Approximate values from a learned model for real and hypothetical materials:

With ML-r2SCAN, we obtain for Ni1 Rh5 Ta6 (Immm) a daylight through a 10 nm film of 16 %.
Calculations on Zr4Ti2FeSn2 (Cm) with ML-r2SCAN yield a daylight through a 10 nm film of 23 %.
Calculations on MnTa4Ni5 (P4/mmm) with ML-r2SCAN yield a daylight through a 10 nm film of 24 %.
With ML-r2SCAN, we obtain for Mg4GaGe4 (I4/mmm) a daylight through a 10 nm film of 13 %.